Crystal; Space group; Method; Imaginary part of the dielectric constant due to interband transitions at 1 eV
MgTiCaZn; P4mm; ML-r²SCAN; 39.6
Sr2AgSi5; I4mm; ML-r²SCAN; 25.4
tetragonal Y2NbNi; P4/mmm; ML-r²SCAN; 45.2
orthorhombic ZrNiZn2; Cmcm; ML-r²SCAN; 32.0